Machine-learning estimates, not calculations

Q: What does ML-predicted DFT-HSE06 give for arsenic at the gallium position next to vanadium at an interstitial site in zinc-blende GaSb in F-43m, no. 216?
A: The E_b for Fermi energy at mid-gap (positive means attraction) is 0.47 eV.

Q: What does surrogate r2SCAN give for W on the Si site paired with a Si vacancy in TiSi2 in Fddd (C54)?
A: The kinetic barrier to long-range diffusion is 1.71 eV.

Q: What does ML-estimated HSE06 give for In on C's site next to interstitial N in 4H-SiC in P63mc?
A: The binding energy with pair and constituents neutral is 1.02 eV.

Q: What does estimated HSE06 give for an interstitial H atom adjacent to an extra Cu atom between lattice sites in baddeleyite (ZrO2) (remark: shallow levels aren't counted)?
A: The energy of the 0/-2 transition above the valence band top is 4.93 eV.

Task: estimate the ML-predicted HSE06 result for the N_O-O_Zr pair in Hf0.5Zr0.5O2 in hafnia's polar orthorhombic form, with Hf and Zr in alternate (001) planes (remark: shallow levels aren't counted).
Answer: +4/+3 charge-state transition energy above the VBM 1.23 eV

Q: What does surrogate r2SCAN give for In_i in charge state +1 in ZnTe in F-43m (zinc-blende)?
A: The migration barrier is 1.06 eV.

Q: What does surrogate HSE06 give for Bi on Si's site next to P on Ge's site in zinc-blende SiGe (an ordered alloy)?
A: The binding energy with the Fermi level at the valence band's top is -0.26 eV.

Task: estimate the ML-HSE06 result for S on Si's site next to interstitial Ni in silicon.
Answer: energy gain upon S_Si(+1) + Ni_i(0) → S_Si–Ni_i(+1) 0.2 eV

Q: What does surrogate r2SCAN give for the +3 state of Cr_int in YF3 (orthorhombic)?
A: The kinetic barrier to long-range diffusion is 1.91 eV.

Task: estimate the estimated HSE06 result for Ge on Al's site next to Te on O's site in α-Al2O3 (remark: shallow levels aren't counted).
Answer: +5/+4 level relative to the VBM 0.08 eV

Q: What does ML-estimated r2SCAN give for Lu_Ti with a neighbouring V_Ti in TiN in Fm-3m (rock-salt)?
A: The migration enthalpy is 4.34 eV.

Q: What does surrogate HSE06 give for the 1NN complex of F on the N sublattice with a vacancy left by a missing N atom in c-BN (remark: shallow levels aren't counted)?
A: The 0/-1 level below the conduction band minimum is 1.1 eV.

Q: What does ML-HSE06 give for Al on the C site paired with an extra, interstitial N atom in diamond (remark: shallow levels aren't counted)?
A: The -1/-2 thermodynamic level below the CBM is 1.15 eV.

Q: What does ML-estimated HSE06 give for Ba on Ga's site next to Li on Ga's site in InGaZnO4 in P2/m (an ordered alloy) (remark: shallow levels aren't counted)?
A: The transition level below conduction band (-1/-2) is 1.29 eV.

Q: What does surrogate HSE06 give for As on the O sublattice paired with C substituting for Hf at nearest-neighbour distance in HfO2 in Pca21?
A: The pair binding energy at total charge +5 is 4.04 eV.

Q: What does ML-estimated HSE06 give for interstitial N beside interstitial Cu in wurtzite ZnO in P63mc?
A: The binding energy (positive if they attract) (Cu_i(+2) + N_i(+1) → Cu_i–N_i(+3)) is -0.58 eV.

Q: What does surrogate HSE06 give for the Cu_i-H_i complex in alpha-quartz SiO2 in P3221?
A: The pair binding energy at total charge -2 is -0.35 eV.

Q: What does surrogate r2SCAN give for the interstitial Ru atom carrying total charge +4 in BeO in P63mc (wurtzite)?
A: The kinetic barrier to long-range diffusion is 3.03 eV.

Task: estimate the estimated HSE06 result for the 1NN complex of the P_Ga substitutional defect with one Sn atom in place of a host In atom in CuAu-I ordered InGaAs2 in P-4m2 (an ordered alloy) (remark: shallow levels aren't counted).
Answer: energy of the +3/+2 transition below the conduction band bottom 0.44 eV

Task: estimate the ML-predicted HSE06 result for Cl on N's site next to Si on Ga's site in hexagonal GaN.
Answer: stabilization energy of the pair in Cl_N(0) + Si_Ga(+1) → Cl_N–Si_Ga(+1) 0.13 eV

Task: estimate the ML-predicted HSE06 result for a complex of one Hf atom in place of a host Si atom and the Nb-on-Si substitution at nearest-neighbour separation in β-Si3N4 in P63/m.
Answer: binding energy associated with Hf_Si(0) + Nb_Si(0) → Hf_Si–Nb_Si(0) 0.4 eV

Task: estimate the ML-estimated HSE06 result for Ga on Ge's site next to interstitial K in quartz-type GeO2.
Answer: binding energy (positive if they attract) (between neutral defects) 5.14 eV

Task: estimate the ML-r2SCAN result for the Sn interstitial, q = +2 in In2O3 (bixbyite).
Answer: energy barrier for diffusion (excluding formation) 1.41 eV

Task: estimate the ML-HSE06 result for the Zn_Ga-O_i complex in monoclinic Ga2O3 (remark: shallow levels aren't counted).
Answer: transition level above valence band (-1/-3) 3.7 eV